Surrogate-model predictions for real and hypothetical materials

[ML-DFT-r2SCAN] As2Se2S (Pnma): G = 9 GPa